Estimated by a model fitted to DFT

With ML-predicted r²SCAN+rVV10, we obtain for the cubic PdCu3(100)/cubic CdO(100) interface (remark: this method failed a lab check: work of separation) a work of separation W_sep of 1.56 J/m2. With ML-predicted r²SCAN+rVV10, we obtain for P4/nmm ZrSiSe(001) on Ima2 Ca2Al2O5(110) (remark: this method failed a lab check: work of separation) a work of separation W_sep of 0.6 J/m2. Calculations on the monoclinic ScTaO4(010)/tetragonal Ba2ZrS4(001) interface with ML-predicted r²SCAN+rVV10 yield a work of separation W_sep of 1.2 J/m2. Calculations on the orthorhombic CaSO4(010)/cubic SrO(100) interface with ML-predicted r²SCAN+rVV10 yield a work of separation W_sep of 0.6 J/m2. Calculations on the cubic TmIn3(100)/cubic CoSi2(111) interface with ML-predicted r²SCAN+rVV10 yield a work of separation W_sep of 2.44 J/m2. With ML-predicted r²SCAN+rVV10, we obtain for the cubic Cu(110)/cubic Rb2Se(110) interface (remark: this method failed a lab check: work of separation) a work of separation W_sep of 0.81 J/m2. Calculations on the cubic LaB6(111)/cubic Ni(100) interface with ML-predicted r²SCAN+rVV10 yield a work of separation W_sep of 3.01 J/m2. With ML-predicted r²SCAN+rVV10, we obtain for the cubic Ba3SnO(100)/cubic YNi2(100) interface a work of separation W_sep of 1.88 J/m2.